1. La4 Sb3 Te1 in P2/c, No. 13, neutral vacancy on the Te sublattice (V_Te), Te-rich growth conditions: ML-r2SCAN+rVV10 formation energy E_f 4.66 eV